A fitted model's guesses for known or invented materials.

Formula, Symmetry, System, Functional, Remark, Result
SrCdHf2O6, Pmc21, (211) surface, ML-r²SCAN, -, E_vac − E_VBM 5.7 eV
amorphous (SiO2)0.693(Al2O3)0.248(Na2O)0.059, -, -, ML-r²SCAN, a learned potential made the glass, ε_s 5.4
scandium dihydrogen phosphate, R3c, Cl substitutional on O (Cl_O), ML-r2SCAN with HSE06 band edges, further charges may be stable, (0/+1) donor level above the valence band 4.5 eV
"PbTi0.5Sn0.5O3/KTaO3 heterostructure, strained to Ba0.5Pb0.5TiO3 (001)", -, -, an ML model of a dielectric-dependent hybrid with spin–orbit coupling, this method failed a lab check, electron barrier from PbSn0.5Ti0.5O3 into KTaO3 -0.3 eV
Rb2AgSbTe3, P213, -, ML-r2SCAN+rVV10, -, estimated band-gap energy 1.8 eV
α-Li2O (111)/layered hexagonal MgMoN2 (10-12), -, -, ML-r2SCAN+rVV10, this method failed a lab check, work of separation per unit area 1.1 J/m²
"amorphous Al2O3/crystalline V3TaN4 interface, interfacial oxygen 4.5 nm⁻²", -, -, ML-r²SCAN, a learned potential made the glass, rigid work of separation 3.0 J/m²
Ti2ScHf2SiN2, P4/mmm, -, ML-r²SCAN, -, bulk elastic modulus 171 GPa